These calculated values have been blurred a little, so none is exact

Q: What does approximate HSE06 give for a scandium-for-silicon substitution neighboring a magnesium-for-silicon substitution in 4H-silicon carbide?
A: The binding energy E$_b$ (> 0 is attractive) for Mg$_{Si}^{0}$ + Sc$_{Si}^{0}$ ⇌ (Mg$_{Si}$–Sc$_{Si}$)$^{0}$ is -0.24 eV.

Q: What does approximate HSE06 give for In on Ga's site next to S on O's site in β-Ga2O3 (C2/m)?
A: The binding energy E$_b$ (> 0 is attractive) for In$_{Ga}^{0}$ + S$_{O}^{0}$ ⇌ (In$_{Ga}$–S$_{O}$)$^{0}$ is -0.65 eV.